Q: What does ML-RPBE give for the (113) surface plane of tetragonal AlNi2Pt9 (P4/mmm, no. 123)?
A: The DFT (RPBE) adsorption energy for O* is 0.61 eV.

Task: estimate the ML-RPBE result for the (010) surface of GeCoAs (Pnma).
Answer: CO adsorption energy using the revised PBE functional of Hammer, Hansen and Nørskov -1.15 eV

Task: estimate the ML-RPBE result for the (11-21) surface plane of hexagonal AuBaZn (P-62m, no. 189).
Answer: N2 adsorption energy using the revised PBE functional of Hammer, Hansen and Nørskov 0.28 eV

Task: estimate the ML-BEEF-vdW, on RPBE's structures result for the (101) surface of Zr2PdGa (Amm2).
Answer: E_ads of CO (BEEF-vdW) -2.23 eV